Source of all values: a machine-learned model estimating the named method's output, not calculations or measurements. Some random noise has been added.

In the case of the complex formed when the F interstitial joins a vacant site bordered by one C in substitutional positions in diamond-cubic germanium (Fd-3m), the interstitial binding energy (relative to the existing neutral cluster and a distant neutral interstitial, positive if bound) from ML-HSE06 is 1.7 eV.
The value we adopt for the ML-HSE06 association energy (positive if bound) for neutral defects of gallium replacing silicon complexed with an interstitial nitrogen atom (Ga_Si–N_i) in zinc blende SiGe (F-43m, no. 216, ordered alloy structure) is 0.89 eV.
ML-HSE06 predicts the pairing energy (neutral pair from neutral constituents, positive means attraction) for arsenic incorporated on the germanium sublattice complexed with nickel in an interstitial position in zinc-blende Si₀.₅Ge₀.₅ (chemically ordered alloy) to be 0.4 eV.
The predicted binding energy (positive if they attract) (between neutral defects) for Ca on Ge's site next to interstitial Ta in diamond-cubic Ge (Fd-3m), using ML-HSE06, is about 2.5 eV.
For a vacancy whose nearest neighbours include two C and two S in Ge, the total binding energy (energy released on assembling the neutral cluster from isolated neutral defects) expected from ML-HSE06 is 5.4 eV.
If you need the pairing energy (positive if bound) for neutral defects for Hf replacing Ge paired with Ba replacing Si in zinc-blende SiGe (alloy in an ordered configuration), ML-HSE06 gives 2.40 eV.
This section concerns a pair made of the Si vacancy and Cr replacing Si in zinc blende Si0.5Ge0.5 (an ordered alloy), whose binding energy (positive if they attract) (between neutral defects) in ML-HSE06 is 0.8 eV.
For Si on Ge's site next to interstitial Pd in diamond-cubic Ge (Fd-3m), the binding energy (positive if they attract) (between neutral defects) at the ML-HSE06 level of theory is about 0.01 eV.
If ML-HSE06 is used for the Pd$_{i}$-Cr$_{Si}$ associate in zinc blende SiGe (ordered alloy), the resulting pairing energy for neutral defects (positive means attraction) is about 1.9 eV.
Using ML-HSE06, we find that the pairing energy (neutral defects, energy cost of separating the pair) for Mn at an interstitial site adjacent to a substitutional In atom in elemental silicon is 1.33 eV.
In ML-HSE06, the pairing energy (energy cost of separating the pair) for neutral defects associated with a complex of zirconium at an interstitial site and magnesium on the silicon site in zincblende Si₀.₅Ge₀.₅ (F4̄3m, alloy in an ordered configuration) is 2.1 eV.
